Neural-network predictions for real and hypothetical materials.

ML-r²SCAN run on MgNi4P2 (space group R-3m, rhombohedral) finished: first (lowest) plasmon energy = 19.6 eV